Machine-learning estimates, not calculations

Formula & Theory & Work per unit area to separate the interface into two free surfaces [J/m²] \\
\hline
rhombohedral NaInSe$_2$(01-12)/orthorhombic Ag$_2$BaSnS$_4$(100) junction & ML-estimated r2SCAN+rVV10 & 0.9 \\